ML-r2SCAN+rVV10 gives LiBiGeS4 (space group P4/nnc) a Young's modulus (Y) of 47.6 GPa.